La₃Ga₂CSeS₂ (Cm) was studied in ML-r2SCAN+rVV10, where its formation energy equals -1.54 eV per atom. The (001) surface of Pd₃CuZn (Cmcm) was studied in ML-RPBE, where its ΔE_N (RPBE) equals 1.09 eV.